Estimates from a network trained on simulations for known or invented materials (not simulated directly)

ML-r2SCAN with HSE06's shift gives a-Hf-Si-In-O (cation ratio Hf:Si:In = 55:33:12) (remark: a learned potential made the glass; this method failed a lab check) a n at 633 nm of 1.880.
ML-r2SCAN gives In6Sn2O3N [C2/m] a θ_Debye of 207 K.
ML-r2SCAN+SOC predicts that CaLaF5 [No. 15] has a linear spin-splitting coefficient of the conduction band of 0.0000 eV Å.
ML-r2SCAN predicts that Ba6ZnIn [No. 123] has a LSPR quality factor −ε′/ε″ (λ = 633 nm) of 0.61.